Machine-learning estimates, not calculations

We ran estimated r²SCAN+rVV10 on B(10-11) on Bi2Te3(0001) and found that its ideal work of separation (W_sep) is 1.49 J/m2.

We ran estimated r²SCAN+rVV10 on Pnma Ni2Si(001) on Fm-3m Yb(111) and found that its ideal work of separation (W_sep) is 2.91 J/m2.